Machine-learning estimates:

rhombohedral Hf1 O4 Pb1 [R-3] | ML-r2SCAN+rVV10 | net magnetic moment: 0.000 μB per atom
orthorhombic C1 N1 O1 Pb1 S1 [Pnma] | ML-r2SCAN shifted to the HSE06 gap | refractive index at long wavelengths: 2.29